# ML estimates for materials that may not exist

## Al<sub>4</sub>In<sub>3</sub>NaSe<sub>8</sub> (space group No. 1)
ML-r2SCAN+rVV10 results
remark: without LO-TO splitting
top optical phonon: 412 cm⁻¹

## MgCoAs4O12 (space group C2/c)
ML-r2SCAN+U results
remark: without LO-TO splitting
top optical phonon: 939 cm⁻¹

## Ag<sub>2</sub>BaP<sub>4</sub> (space group No. 70)
ML-r2SCAN meta-GGA results
remark: without LO-TO splitting
top optical phonon: 429 cm⁻¹

## PbVO3 (space group P4mm)
ML-r2SCAN meta-GGA results
remark: without LO-TO splitting
top optical phonon: 836 cm⁻¹

## Ba<sub>2</sub>CoO<sub>4</sub>Zn (space group No. 15)
ML-PBEsol+U results
remark: without LO-TO splitting
top optical phonon: 641 cm⁻¹

## RuSi (space group No. 194)
ML-r2SCAN meta-GGA results
remark: without LO-TO splitting
top optical phonon: 385 cm⁻¹

## ordered Sr<sub>3</sub>AlSn<sub>0.5</sub>Ge<sub>1.5</sub> (space group No. 11)
ML-r2SCAN meta-GGA results
remark: without LO-TO splitting
top optical phonon: 349 cm⁻¹

## Ga3CrTe6 (space group P-31m)
ML-r2SCAN+rVV10 results
remark: without LO-TO splitting
top optical phonon: 263 cm⁻¹